Bi3Mg2As3O14 [R-3m] was studied in ML-DFT (r2SCAN), where its modulus of elasticity in shear equals 67 GPa. CuTe15Se16 [Fmmm] was studied in ML-DFT (r2SCAN), where its modulus of elasticity in shear equals 8.6 GPa. Be3AlV2O8 [P2_1/m] was studied in ML-r2SCAN+U, where its modulus of elasticity in shear equals 121 GPa. TmTi30V31 [R-3] was studied in ML-DFT (r2SCAN), where its modulus of elasticity in shear equals 41.4 GPa.